Rough figures, taken from calculations and perturbed at random.

In the case of the Mn impurity in Mo at T = 800 K, the GB segregation energy at the energetically preferred site from approximate r2SCAN is -0.58 eV.
If approximate r2SCAN is used for the Os impurity in Mo at T = 400 K, the resulting GB segregation energy at the energetically preferred site is about -1.26 eV.
Result for the Hg impurity in Au at T = 650 K, approximate r2SCAN level, GB segregation energy at the energetically preferred site: about -0.27 eV.
The predicted GB segregation energy at the energetically preferred site for the Se impurity in Ta at T = 600 K, using approximate r2SCAN, is -3.0 eV.
The approximate r2SCAN value of the GB segregation energy at the energetically preferred site for the Y impurity in Ir at T = 450 K is about -2.0 eV.
Based on approximate r2SCAN, the GB segregation energy at the energetically preferred site for the Fe impurity in Pt at T = 650 K is estimated at about -0.25 eV.
Note that the approximate r2SCAN GB segregation energy at the energetically preferred site for Sr in Ir at 750 K is -2.82 eV.
Within approximate r2SCAN, the GB segregation energy at the energetically preferred site for the Li impurity in Ti at T = 550 K comes to about -0.01 eV.
In the approximate r2SCAN description of the Ga impurity in Ti at T = 750 K, the GB segregation energy at the energetically preferred site is about -0.07 eV.
Going by approximate r2SCAN, the GB segregation energy at the energetically preferred site for the La impurity in Co at T = 650 K should be -3.3 eV.
